Machine-learning estimates, not calculations

Q: What does ML-r2SCAN+rVV10 give for P63/mmc Hf2S(0001) on Pm-3m CoGa(111)?
A: The interfacial work of separation is 4.9 J m-2.

Q: What does ML-r2SCAN+rVV10 give for the LaCd(100)/Ba2ZrS4(001) interface (remark: this method failed a lab check: work of separation)?
A: The interfacial work of separation is 1.1 J m-2.